ML estimates

We ran ML-r2SCAN+rVV10 on amorphous Si65Y26Zn9 oxynitride with 35% N (remark: a learned potential made the glass) and found that its formation energy relative to the pure elements is -2.4 eV atom⁻¹. When amorphous Ta41Zr38Mo21 oxide is calculated with ML-r2SCAN+rVV10 (remark: a learned potential made the glass), the formation energy relative to the pure elements is -3.1 eV atom⁻¹. When Ni-H-N glass (15 at.% H and 13 at.% N, balance Ni, 2.310 g/cc) is calculated with ML-r2SCAN+rVV10 (remark: a learned potential made the glass), the formation energy relative to the pure elements is 0.2 eV atom⁻¹. We ran ML-r2SCAN+rVV10 on lanthanum hafnium yttrium aluminum oxide glass (La0.31Hf0.3Y0.28Al0.11O1.65) (remark: a learned potential made the glass) and found that its formation energy relative to the pure elements is -3.7 eV atom⁻¹. When glassy Co-B-Al (28 at.% B and 3 at.% Al, balance Co) is calculated with ML-r2SCAN (remark: a learned potential made the glass), the formation energy relative to the pure elements is 0.0 eV atom⁻¹. We ran ML-r2SCAN+rVV10 on amorphous Ta52Zr32Fe16 oxide (remark: a learned potential made the glass) and found that its formation energy relative to the pure elements is -3.1 eV atom⁻¹. When Mg-H-N glass (37 at.% H and 5 at.% N, balance Mg, 2.264 g/cc) is calculated with ML-r2SCAN+rVV10 (remark: a learned potential made the glass), the formation energy relative to the pure elements is -0.2 eV atom⁻¹. When glassy Hf-Co-Ta (14 at.% Co and 14 at.% Ta, balance Hf) is calculated with ML-r2SCAN (remark: a learned potential made the glass), the formation energy relative to the pure elements is 0.0 eV atom⁻¹.